ML-r²SCAN predicts that S in Ni at 500 K has a grain-boundary segregation free energy ΔG_seg of -1.26 eV. ML-r²SCAN+rVV10 with HSE06 band edges gives an aluminum(111)/antifluorite-structured sodium oxide (111) stack an n-type SBH of 2.10 eV.